Estimated by a model fitted to DFT

Within surrogate HSE06 hybrid DFT, migration of the Ba interstitial in orthorhombic disilicon dinitride oxide (q=+2) is found to have a migration barrier of 1.37 eV.
A Na-on-Zn substitution adjacent to a Fe-on-Zn substitution (Na_Zn–Fe_Zn) in sphalerite (zinc sulfide) was studied in estimated HSE06 hybrid DFT, where its pair binding energy (isolated defects minus complex) for (Fe_Zn–Na_Zn)^{•} formed from Fe_Zn^{•} + Na_Zn′ + h⁺ equals 0.63 eV.
Within estimated HSE06 hybrid DFT, S on O's site next to Zr on Sc's site in cubic Sc2O3 (Ia-3) (remark: shallow levels aren't counted) is found to have a transition level (5+/3+) below Ec of 4.67 eV.
Within ML-predicted r2SCAN meta-GGA, migration of the Sb interstitial in zinc-blende cadmium telluride (q=+3) is found to have a migration barrier of 1.01 eV.
Li on Ga's site next to interstitial vanadium (V, which isn't a vacancy) in wurtzite GaN (P63mc) was studied in ML-estimated HSE06 hybrid DFT, where its pair binding energy (isolated defects minus complex) for Fermi energy at the valence band edge equals 2.86 eV.
Within surrogate HSE06 hybrid DFT, a Li interstitial defect adjacent to a Ca-on-Al substitution (Li_i–Ca_Al) in wurtzite aluminum nitride (remark: shallow levels aren't counted) is found to have a double donor level (2+/+) above Ev of 0.04 eV.
A native O interstitial adjacent to a Mg-on-Hf substitution (O_i–Mg_Hf) in hafnium oxide (HfO2) (Pca21, No. 29) was studied in estimated HSE06 hybrid DFT (remark: shallow levels aren't counted), where its donor level (+/0) above Ev equals 0.95 eV.
A Ni interstitial defect adjacent to substitutional O (Ni_i–O_Si) in silicon-I was studied in surrogate HSE06 hybrid DFT, where its pair binding energy (isolated defects minus complex) for neutral defects equals 0.88 eV.